Estimated by a model fitted to DFT

Calculations on the C-Fe pair (C_{i}–Fe_{Al}) in sapphire (alumina) with surrogate HSE06 yield an association energy for neutral pair from neutral constituents (positive = bound) of 1.38 eV. With surrogate HSE06, we obtain for Be on Hf's site next to Fe on Hf's site in HfO2 (Pca21) an association energy for (Be_{Hf}–Fe_{Hf})^4- from Be_{Hf}^2- + Fe_{Hf}^2- (positive = bound) of -0.35 eV.